A fitted model's guesses for possibly hypothetical materials.

ML-r2SCAN gives trigonal Ta26PmN27 (space group P-3m1, #164) (remark: 4f levels left out) an estimated band gap of 0.0 eV.
ML-r2SCAN gives orthorhombic Sc4YCaO8 (space group Pmn2_1, #31) a shear modulus of 93 GPa.
ML-r²SCAN+U predicts that Ni(BF4)F (space group P-1) has a hole mass of 16 m_e.
ML-HSE06 with spin–orbit coupling predicts that the AlP/InxGa1−xP (x = 0.4375) heterojunction grown on AlP(001) (remark: this method failed a lab check) has an electron barrier from the first layer into the second of 0.5 eV.
ML-r2SCAN gives rhombohedral Rh3IrYSr2O10 (space group R-3, #148) a resistivity at 300 K of 116 μΩ cm.
ML-r2SCAN predicts that NiB/Si (001), with Te segregation has an interface energy of 0.8 J/m².
ML-HSE06 gives glassy Ga5Si6S89 (at.%) (remark: a learned potential made the glass) an estimated gap without tail states of 3.0 eV.
ML-r²SCAN+rVV10 predicts that a Rh (100) contact to 1L-InSe has a unrelaxed work of separation of 1.9 J/m².
ML-r²SCAN+rVV10 predicts that bilayer SnAs2S4 (remark: this method failed a lab check) has a work of separation of 0.30 J/m².
ML-r²SCAN+rVV10 gives the Cu3Sn (100)/MgBr2 (0001) interface (remark: this method failed a lab check) a work of separation of 0.2 J/m².
ML-HSE06 with spin–orbit coupling gives the Cd0.5Mg0.5S0.625Te0.375/InAs1−xPx (x = 0.5) heterojunction grown on GaSb(001) (remark: this method failed a lab check) a hole barrier from the first layer into the second of -0.6 eV.
ML-r2SCAN gives a single chromium impurity atom in cubic indium metal (space group Im-3m, #229) a heat of solution from its element of 0.8 eV.
ML-r²SCAN+rVV10 gives the orthorhombic Bi3SnNa2(010) surface (space group Pmn2_1, #31) a surface energy of 0.4 J/m2.
ML-r2SCAN gives Cu2ScAlCr8S16 (space group P-4m2) (remark: without LO-TO splitting) a highest zone-center phonon of 414 cm-1.
ML-r²SCAN+rVV10 predicts that the orthorhombic In2Ba3As4(100) surface (space group Pnma, #62) (from the bulk band edges) has an ionization potential of 3.2 eV.
ML-r²SCAN+U predicts that monoclinic SrGeAs2O8 (space group C2, #5) has an electron effective mass of 0.5 m_e.